Surrogate-model predictions

β-SiC, Mn_i-V_Si associate by ML-estimated DFT-HSE06 -> pairing energy (positive = bound) for V_Si^{-} + Mn_i^{0} → (V_Si-Mn_i)^{-} 3.69 eV